Approximate values from a learned model for real and hypothetical materials.

When GeRuO₃ (space group No. 164) is calculated with ML-r²SCAN, the cohesive energy is 4.9 eV/atom.
When Zn2CrF4 (space group P4/mbm) is calculated with ML-r2SCAN+U shifted to the HSE06 gap, the birefringence at long wavelengths is 0.04.
We ran ML-r²SCAN on TaCr₂S₄ (space group No. 227) and found that its interband ε2 (0.5 eV) is 21.
We ran ML-r²SCAN on TiN₂ (space group No. 191) and found that its mean phonon frequency is 451 cm-1.
We ran ML-r²SCAN on SrRuPF (space group No. 129) and found that its lowest plasma frequency is 0.3 eV.
We ran ML-r2SCAN+U on Cu2O3F3 (space group P1) and found that its electron density of states mass is 6 m_e.
When K₂Ac₂ThMn₂O₈ (space group No. 82) is calculated with ML-r2SCAN+U, the distance to the next valence band of its spin is 0.10 eV.
We ran ML-r²SCAN on Al₄In₂Pt₂O₉ (space group No. 41) (calculated at 300 K) and found that its lattice thermal diffusivity is 3.8 mm²/s.
When ordered Sr₀.₇₅Ca₀.₂₅Te (space group No. 65) is calculated with ML-r2SCAN+rVV10, the estimated gap slope with log volume is 2.5 eV.
When Si₁₀Ge₅N₁₄O₇ (space group No. 186) is calculated with ML-r2SCAN+rVV10, the elastic constant (C44) is 52 GPa.
We ran ML-r2SCAN+rVV10 on La₃AsP₂ (space group No. 71) and found that its Young's modulus is 116 GPa.
When the InAlP (In content 12.5%)–AlGaP (Al content 18.75%) heterointerface, (110) orientation, at the in-plane lattice constant of Al₀.₆₂₅Ga₀.₃₇₅P is calculated with ML-HSE06 with spin–orbit coupling, the estimated first layer's gap is 2.1 eV.